# Estimates from a network trained on simulations for materials that may not exist (not first-principles results)

| formula | symmetry | theory | result |
|---|---|---|---|
| (11-21)-oriented Ti₂Si surface | #189 | ML-r²SCAN | surface energy 2.21 J/m² |
| K₁₀Sr₆Mg₃Zr₃Ir₂O₂₇ | #14 | ML-HSE06 | predicted band gap 0.95 eV |